According to ML-r2SCAN+SOC, At1 Br4 Cs5 (space group Immm) has a band gap Eg including spin-orbit coupling (r2SCAN) of 3.50 eV.
According to ML-DFT-r2SCAN, Ga4 Rh2 Sr1 Y1 (space group Amm2) has an imaginary dielectric function ε2 (interband only) at 1.25 eV of 25.4.
At the ML-r2SCAN+rVV10 level, Cs1 I14 Rb4 Rh3 (space group C2/m) (temp. 300 K) shows a frequency at 90% cumulative lattice thermal conductivity of 52.6 cm⁻¹.
At the ML-DFT-r2SCAN level, Ti5Nb4AlSi2Pt4 (space group Amm2) shows an imaginary dielectric function ε2 (interband only) at 1.5 eV of 38.8.
According to ML-r2SCAN+rVV10, the tetragonal Cu2ZnSnSe4(100)/sulvanite-type Cu3VSe4(100) interface has an interface dipole of 0.35 eV.
According to ML-r2SCAN+rVV10 shifted to the HSE06 gap, Ra2SbCl (space group R-3m) has a no(589 nm) of 2.94.
According to ML-r2SCAN shifted to the HSE06 gap, Al7 Ga1 O24 Pb4 Pd4 (space group C2/m) has an ideal solar cell efficiency for a 0.5 μm thick absorber with direct absorption only of 2.4 %.
At the ML-DFT-r2SCAN level, ErFe2Al (space group Fm-3m) shows a DOS at the Fermi level of 0.84 per eV per atom.
According to ML-DFT-r2SCAN, Na1 Np5 Se8 (space group I-4) has an effective mass of electrons in the (001) plane of 5.4 m₀.
At the ML-r2SCAN shifted to the HSE06 gap level, Cd1 Cu2 Ge1 S3 Se1 (space group Cm) shows a photon energy hν at the 10 per micron onset of direct absorption of 2.50 eV.
At the ML-DFT-r2SCAN level, Al4 In1 (space group I4/m) shows a Debye temperature θD of 304 K.
According to ML-DFT-r2SCAN, Cu5 Hf3 Pd2 Sn2 Zn8 (space group C2) has an abs. cross section per particle volume (small sphere in water, 700–1350 nm) of 4.19 μm²/μm³.
According to ML-DFT-r2SCAN, F16 In3 Tl3 (space group I4/mmm) has a cv at 298 K of 0.379 kJ/(kg K).
At the ML-DFT-r2SCAN level, Ca2 Co1 Ga6 In5 Mg4 Si1 (space group Cmcm) shows a V/N of 21.0 Å³ per atom.
According to ML-r2SCAN+rVV10, K2SiPoSe6 (space group Pmn21) (at 300 K) has a median group velocity of heat-carrying phonons of 1.25 km s⁻¹.
According to ML-DFT-r2SCAN, La3AgPd3Au (space group C2/m) has an average interband contribution to Im(ε) in the 800–2500 nm range of 32.7.